Machine-learning estimates, not calculations

compound & system & functional & remark & result \\
\hline
ferroelectric orthorhombic HfO2 & nearest-neighbor pair of an oxygen atom at an interstitial site and substitutional rhenium on the hafnium sublattice & ML-HSE06 & shallow levels aren't counted & -1/-2 charge-state transition energy above the VBM 4.23 eV \\
4H-SiC & Cr substituting for C as a nearest neighbour of Sb substituting for Si & ML-HSE06 & shallow levels aren't counted & +2/+1 charge-state transition energy above the VBM 0.98 eV \\